Machine-learning estimates, not calculations

1. ZrO2 (P42/nmc), As migration by the interstitial mechanism, tetragonal, charge -1: ML-estimated DFT-r2SCAN migration barrier 0.89 eV
2. monoclinic HfO2 (P21/c, No. 14), diffusion of interstitial tungsten, q=+3: ML-predicted DFT-r2SCAN migration barrier 2.81 eV
3. 4H-CSi (P63mc, No. 186), carbon-vacancy-assisted migration of carbon-site oxygen, q=-2: ML-predicted DFT-HSE06 migration barrier 3.95 eV
4. bixbyite O3Sc2 (Ia-3, No. 206), diffusion of interstitial sulfur, q=-2: surrogate DFT-HSE06 migration barrier 1.93 eV
5. wurtzite OZn (P63mc, No. 186), diffusion of interstitial nitrogen, q=-1: ML-predicted DFT-r2SCAN migration barrier 1.56 eV
6. zinc-blende GaSb (F-43m, No. 216), gallium-vacancy-assisted migration of gallium-site lithium, q=-3: ML-predicted DFT-HSE06 migration barrier 1.7 eV
7. zinc-blende CdTe (F-43m, No. 216), diffusion of interstitial tantalum, q=+2: ML-predicted DFT-HSE06 migration barrier 1.25 eV
8. bixbyite O3Y2 (Ia-3, No. 206), diffusion of interstitial cobalt, q=0: ML-estimated DFT-r2SCAN migration barrier 0.76 eV
9. YOF (R-3m), Fe migration by the vacancy mechanism, rhombohedral, on Y's site, paired with a vacancy of Y, charge -2: ML-estimated DFT-r2SCAN migration barrier 3.1 eV
10. zinc-blende AsB (F-43m, No. 216), diffusion of interstitial iodine, q=+1: estimated DFT-r2SCAN migration barrier 1.87 eV
11. CaF2 (Fm-3m), Ga migration by the vacancy mechanism, fluorite-type, on F's site, paired with a vacancy of F, charge +5: ML-DFT-r2SCAN migration barrier 2.52 eV
12. WSe2 (P63/mmc), Cu migration by the interstitial mechanism, bulk 2H, charge +1: ML-predicted DFT-HSE06 migration barrier 0.55 eV
13. C (Fd-3m), Zr migration by the interstitial mechanism, diamond-cubic, charge +4: ML-estimated DFT-r2SCAN migration barrier 2.62 eV
14. AlN (P63mc), B migration by the interstitial mechanism, wurtzite, charge +1: ML-predicted DFT-r2SCAN migration barrier 1.28 eV
15. zinc-blende AlAs (F-43m, No. 216), arsenic-vacancy-assisted migration of arsenic-site nitrogen, q=-1: surrogate DFT-r2SCAN migration barrier 2.51 eV
16. β-N4Si3 (P63/m, No. 176), diffusion of interstitial helium, q=+2: ML-estimated DFT-r2SCAN migration barrier 0.32 eV
17. ZrSiO4 (I41/amd), Bi migration by the interstitial mechanism, zircon-type, charge -1: ML-predicted DFT-r2SCAN migration barrier 0.41 eV
18. rutile GeO2 (P42/mnm, No. 136), oxygen-vacancy-assisted migration of oxygen-site sulfur, q=+2: estimated DFT-r2SCAN migration barrier 2.46 eV
19. Ga2O3 (C2/m), Re migration by the interstitial mechanism, β-phase, charge +2: surrogate DFT-r2SCAN migration barrier 1.11 eV
20. cuprite Cu2O (Pn-3m, No. 224), diffusion of interstitial zinc, q=0: ML-estimated DFT-HSE06 migration barrier 0.43 eV
21. tetragonal OSn (P4/nmm, No. 129), diffusion of interstitial nitrogen, q=0: ML-estimated DFT-r2SCAN migration barrier 1.3 eV
22. orthorhombic F3Y (Pnma, No. 62), diffusion of interstitial cobalt, q=+3: ML-estimated DFT-r2SCAN migration barrier 2.08 eV
23. hexagonal La2O3 (P-3m1, No. 164), oxygen-vacancy-assisted migration of oxygen-site bromine, q=+3: ML-predicted DFT-HSE06 migration barrier 1.69 eV
24. diamond-cubic Ge (Fd-3m, No. 227), diffusion of interstitial potassium, q=+1: estimated DFT-r2SCAN migration barrier 1.29 eV